Rough figures, taken from calculations and perturbed at random.

Approximate DFT (r2SCAN) puts the ΔEm for migration in the (0 0 1) plane for Li hopping between interstitial positions in trigonal lanthanum oxide (#164, hexagonal, 1+ charge state) (remark: The lowest form's or the saddle's largest moves, in the smaller cell and then in HSE06, add up to over 0.8 Å, so HSE06's value is less sure) at 0.45 eV.
The approximate hybrid DFT (HSE06) prediction for the migration barrier Em in the [0 1 0] direction of Co hopping between interstitial positions in orthorhombic yttrium fluoride (#62, orthorhombic, neutral charge state, unpaired electrons: 1) is 0.2 eV.
At the approximate hybrid DFT (HSE06) level, the migration energy (Em) for three-dimensional transport for Pd migration by the interstitial mechanism in SiC (F-43m, 3C, charge 0) is 2.32 eV.
Property: migration barrier Em in the [0 0 1] direction; system: As hopping between interstitial positions in orthorhombic hafnium oxide (#29, polar orthorhombic, 5+ charge state); approximate DFT (r2SCAN) value: about 2.55 eV.
Within approximate hybrid DFT (HSE06), the migration energy (Em) for three-dimensional transport for Pd hopping between interstitial positions in cubic carbon (#227, diamond-cubic, neutral charge state) comes to about 3.76 eV.
